Machine-learning estimates, not calculations

[estimated HSE06] 3C-SiC (F-43m), Ag on Si's site next to Cl on C's site (remark: shallow levels aren't counted): distance of the +2/+1 level below the conduction band = 1.76 eV
[ML-predicted HSE06] monoclinic HfO2, Mo at a Hf site paired with Sr on the Hf site (remark: shallow levels aren't counted): distance of the -2/-3 level below the conduction band = 0.61 eV
[ML-estimated HSE06] sapphire (Al2O3), C_O substitutional defect and Fe occupying one Al site on neighbouring sites (remark: shallow levels aren't counted): energy of the +3/+2 transition below the conduction band bottom = 5.95 eV
[ML-HSE06] zinc-blende InP, La on In's site next to interstitial P (remark: shallow levels aren't counted): CBM-referenced depth of ε(0/-1) = 0.15 eV
[ML-HSE06] diamond cubic Si (Fd-3m), nearest-neighbor pair of a F interstitial and a La_Si substitution (remark: shallow levels aren't counted): charge transition level (+1/0) below the conduction band minimum = 0.72 eV
[ML-HSE06] cubic Sc2O3 (Ia-3), Li on Sc's site next to interstitial Cu (remark: shallow levels aren't counted): distance of the +2/+1 level below the conduction band = 5.42 eV
[ML-predicted HSE06] bulk 2H-WS2, phosphorus replacing a sulfur atom beside a magnesium atom occupying a tungsten site (remark: shallow levels aren't counted): -1/-2 thermodynamic level below the CBM = 0.37 eV
[surrogate HSE06] rutile SnO2, chlorine replacing an oxygen atom paired with substitutional tellurium on the oxygen sublattice (remark: shallow levels aren't counted): energy of the +3/+1 transition below the conduction band bottom = 1.88 eV
[ML-HSE06] alpha-quartz SiO2 (P3221), substitutional Na on the Si sublattice paired with a K_i interstitial (remark: shallow levels aren't counted): ε(+1/0) measured down from the conduction band edge = 6.73 eV
[ML-HSE06] β-Ga2O3, O at an interstitial site as a nearest neighbour of the K_Ga substitutional defect (remark: shallow levels aren't counted): CBM-referenced depth of ε(-2/-4) = 0.35 eV
[estimated HSE06] InGaZnO4 (P2/m), first-neighbour pair formed by W on the In sublattice and the W_In substitutional defect, an ordered alloy (remark: shallow levels aren't counted): depth of the +3/+2 level below the CBM = 0.56 eV
[ML-estimated HSE06] Hf0.5Zr0.5O2 in hafnia's polar orthorhombic form, with Hf and Zr in alternate (001) planes, 1NN complex of Cu occupying one Zr site with Fe occupying one Hf site (remark: shallow levels aren't counted): depth of the -1/-2 level below the CBM = 4.3 eV
[ML-HSE06] ZrSiO4 (I41/amd), Zr vacancy directly beside Si at a site normally held by Zr (remark: shallow levels aren't counted): energy of the -4/-5 transition below the conduction band bottom = 0.14 eV
[estimated HSE06] germanium, vacant Ge site next to a Fe_i interstitial (remark: shallow levels aren't counted): transition level below conduction band (0/-1) = 0.56 eV